Values estimated by a neural network for real and hypothetical materials.

Task: estimate the ML-r²SCAN result for SrBaSF2 (No. 156).
Answer: heat of formation -3.44 eV per atom

Q: What does ML-HSE06+SOC give for the In0.3125Ga0.6875As0.5Sb0.5/InGaP (In content 87.5%) heterojunction (substrate: InP(001)) (remark: this method failed a lab check)?
A: The conduction band offset of In0.875Ga0.125P with respect to In0.3125Ga0.6875As0.5Sb0.5 is -0.01 eV.

Task: estimate the ML-r2SCAN on a learned potential's paths result for migration of the Pd vacancy in Pd5Au2Sc (No. 139) (path: the easiest).
Answer: migration barrier 0.90 eV

Q: What does ML-r²SCAN give for ZnAt2 (No. 122)?
A: The predicted band gap is 2.12 eV.